Predictions of a model fitted to DFT for materials that may not exist (not first-principles results)

compound, symmetry, case, theory, isochoric volumetric heat capacity [MJ/(m³ K)]
La3Ta2MoO9, P-3m1, at 300 K, ML-r²SCAN+U, 2.48
krieselite (Al2GeO4F2), -, at 300 K, ML-r²SCAN, 2.78
CsSc3MnGa3Re3F21, R3m, at 300 K, ML-r²SCAN+U, 2.15
CoPt3O8, R-3m, at 300 K, ML-r²SCAN+rVV10, 2.54
MgGe(PO4)2, C2/c, at 300 K, ML-r²SCAN, 2.42
NaDyS2, P-1, at 300 K, ML-r²SCAN+rVV10, 1.73
InVPtO6, P4_2nm, at 300 K, ML-r²SCAN+U, 2.81
CoPSe3, R3, at 300 K, ML-r²SCAN+rVV10, 1.80